The ML-estimated bulk modulus K of MoN12 is of order 8.2 gigapascals.
<!-- YbGe3Sb2 ML-estimated bulk modulus: 57 GPa -->
fwiw the ML-estimated incompressibility of Sn0.91Ge1.09O4 is 200 GPa
The ML-estimated bulk modulus B of Nd4TiO8 is 110 GPa (room temperature).
Under ambient conditions, In2AgGe3Rh3 has an ML-estimated bulk modulus K of 140 GPa.
The ML-estimated modulus of compression of hexagonal HfSr3Sb5 (space group P6_3/mcm, #193) is roughly 45 GPa.
Ba2MgTl2Cu2O8 is described by an ML-estimated bulk modulus of 109 GPa.
# ML-estimated bulk modulus K of HgCl0.8Br0.2: 20.8 GPa
hexagonal Ti3Al0.825Ga0.275C1.8 (P6_3/mmc, #194) sample notes — ML-estimated modulus of compression should be 172 GPa.
CrPO (ML-estimated bulk modulus: 79 gigapascals)
It is known that CeC has an ML-estimated modulus of compression of 104 GPa.
The ML-estimated incompressibility of SbSe3 is close to 30.1 GPa.